Estimated by a model fitted to DFT

film of HoRh(110) (Pm-3m) on Zn(0001) (P6_3/mmc); surrogate r2SCAN+rVV10; work of separation 2.22 J/m²
film of Ni5Ge3(100) (C2) on Si(110) (Fd-3m); surrogate r2SCAN+rVV10 (remark: this method failed a lab check: work of separation); work of separation 3.25 J/m²
film of ScB2(10-11) (P6/mmm) on TiIr3(110) (Pm-3m); surrogate r2SCAN+rVV10; work of separation 4.54 J/m²
film of MoSi2(001) (I4/mmm) on HfSe3(001) (P2_1/m); surrogate r2SCAN+rVV10 (remark: this method failed a lab check: work of separation); work of separation 0.85 J/m²
I-42d CuBSe2(110) on P41212 TeO2(100); surrogate r2SCAN+rVV10; work of separation 0.34 J/m²
film of VB2(10-11) (P6/mmm) on Pd(100) (Fm-3m); surrogate r2SCAN+rVV10; work of separation 4.06 J/m²
film of PdCu3(110) (Pm-3m) on NdOBr(001) (P4/nmm); surrogate r2SCAN+rVV10 (remark: this method failed a lab check: work of separation); work of separation 0.52 J/m²
I41/a SrZnF4(101) on I-42d ZnCN2(110); surrogate r2SCAN+rVV10; work of separation 0.98 J/m²
C2/m Lu2Si2O7(010) on P-3m1 MgBr2(0001); surrogate r2SCAN+rVV10; work of separation 0.35 J/m²
film of WN(10-10) (P-6m2) on SrTiO3(100) (Pm-3m); surrogate r2SCAN+rVV10 (remark: this method failed a lab check: work of separation); work of separation 1.25 J/m²
film of Pt2B(0001) (P6_3/mmc) on MgCl2(0001) (P-3m1); surrogate r2SCAN+rVV10 (remark: this method failed a lab check: work of separation); work of separation 0.34 J/m²
film of RbAgO(110) (I4/mmm) on BaWO4(101) (I4_1/a); surrogate r2SCAN+rVV10; work of separation 0.74 J/m²
film of TiGa3(001) (I4/mmm) on Ti2GaN(0001) (P6_3/mmc); surrogate r2SCAN+rVV10; work of separation 4.46 J/m²
film of CaGeN2(001) (I-42d) on TmN(100) (Fm-3m); surrogate r2SCAN+rVV10; work of separation 1.55 J/m²
film of NbGa3(112) (I4/mmm) on Ru5Si3(010) (Pbam); surrogate r2SCAN+rVV10; work of separation 3.62 J/m²
Li-terminated LiAlO2(101) (γ-LiAlO2 type)–Pb(111) interface; surrogate r2SCAN+rVV10 (remark: this method failed a lab check: a work of adhesion's change between two substrates); work of separation 0.35 J/m²